At the ML-r2SCAN level, Y3Ir2Zn (space group P4/mmm) shows a ρλ product along the least favorable axis of 18.1 ×10⁻¹⁶ Ω m². According to ML-r2SCAN+rVV10, SrTaN (space group Cmcm) has a ρλ product along the least favorable axis of 94 ×10⁻¹⁶ Ω m². According to ML-r2SCAN, Hf3PdN (space group Cmcm) has a ρλ product along the least favorable axis of 27.8 ×10⁻¹⁶ Ω m². According to ML-r2SCAN, Ca3MgNi8Sb8 (space group Pmm2) has a ρλ product along the least favorable axis of 31.8 ×10⁻¹⁶ Ω m². At the ML-r2SCAN level, orthorhombic Hf4NiAsO (space group Cmcm) shows a ρλ product along the least favorable axis of 33.2 ×10⁻¹⁶ Ω m². At the ML-r2SCAN level, Sc2TaRu3 (space group P4/mmm) shows a ρλ product along the least favorable axis of 17.1 ×10⁻¹⁶ Ω m². At the ML-r2SCAN level, rhombohedral Sc4Ta4V2Si3Rh2 (space group R-3m) shows a ρλ product along the least favorable axis of 46.2 ×10⁻¹⁶ Ω m². According to ML-r2SCAN, Ta5Mo4Y (space group P4/mmm) has a ρλ product along the least favorable axis of 32.4 ×10⁻¹⁶ Ω m². According to ML-r2SCAN, ZrMn6Si6 (space group P6/mmm) has a ρλ product along the least favorable axis of 68 ×10⁻¹⁶ Ω m². According to ML-r2SCAN, hexagonal Hf4ZnC2P (space group P-6m2) has a ρλ product along the least favorable axis of 64 ×10⁻¹⁶ Ω m². At the ML-r2SCAN level, monoclinic MnAu6Sn (space group C2/m) shows a ρλ product along the least favorable axis of 16.1 ×10⁻¹⁶ Ω m². At the ML-r2SCAN level, tetragonal Ca2PoInN (space group P4/mmm) shows a ρλ product along the least favorable axis of 85 ×10⁻¹⁶ Ω m². At the ML-r2SCAN level, orthorhombic Yb2Mn3Ga9 (space group Cmcm) shows a ρλ product along the least favorable axis of 38.3 ×10⁻¹⁶ Ω m². According to ML-r2SCAN, tetragonal Ba2Pt4AuSn3 (space group P-4m2) has a ρλ product along the least favorable axis of 37.4 ×10⁻¹⁶ Ω m². According to ML-r2SCAN, Pd3Sb2Te2 (space group R-3m) has a ρλ product along the least favorable axis of 21.1 ×10⁻¹⁶ Ω m². According to ML-r2SCAN, trigonal Ta10Ge7 (space group P-31m) has a ρλ product along the least favorable axis of 25.4 ×10⁻¹⁶ Ω m².